Surrogate-model predictions

[ML-predicted HSE] Cu2O in Pn-3m, P on O's site next to interstitial H (remark: shallow levels aren't counted): transition level below conduction band (0/-1) = 0.07 eV
[ML-estimated HSE] α-Al2O3 in R-3c, Nb on Al's site next to Si on Al's site (remark: shallow levels aren't counted): transition level below conduction band (-1/-2) = 0.79 eV
[ML-HSE] antiferrodistortive strontium titanate, pair made of a lithium-for-titanium substitution and a tantalum-for-titanium substitution (remark: shallow levels aren't counted): transition level below conduction band (+1/0) = 2.99 eV
[surrogate HSE] boron nitride in F4̄3m, No. 216, pair made of a gallium-for-boron substitution and potassium in an interstitial position (remark: shallow levels aren't counted): transition level below conduction band (0/-1) = 0.17 eV